# Surrogate-model predictions for possibly hypothetical materials (not calculations)

| Crystal | Symmetry | Theory | Remark | Result |
|---|---|---|---|---|
| (ZrO2)0.96(TiO2)0.04 glass | - | ML-r2SCAN+rVV10 | a learned potential made the glass | Young's modulus 140 GPa |
| AuCo9Mn2 | #123 | ML-r2SCAN | - | plasma frequency ωp 5.26 eV |